Learned estimates of DFT results for materials that may not exist.

- ScTe (10-10) on top of Mg2Sn (111): ML-r²SCAN+rVV10 minimum atom–atom distance between film and substrate 2.89 Å
- RuAl (110) on top of GaAs (110): ML-r²SCAN+rVV10 minimum atom–atom distance between film and substrate 2.39 Å
- Mo2N (001) on top of MgSiAs2 (110): ML-r²SCAN+rVV10 minimum atom–atom distance between film and substrate 2.25 Å
- Nb3Ge (111) on top of NaCl (100): ML-r²SCAN+rVV10 minimum atom–atom distance between film and substrate 2.74 Å
- P63/mmc Ti(10-10) on P41212 TeO2(110): ML-r²SCAN+rVV10 minimum atom–atom distance between film and substrate 1.85 Å
- Na (100) on top of SnO2 (101), lattice match 2: ML-r²SCAN+rVV10 minimum atom–atom distance between film and substrate 2.20 Å
- CuAl2 (110) on top of Mo (110): ML-r²SCAN+rVV10 minimum atom–atom distance between film and substrate 2.57 Å
- I4/mmm Y2BiO2(101) on Pm-3m MgPd(110): ML-r²SCAN+rVV10 minimum atom–atom distance between film and substrate 2.05 Å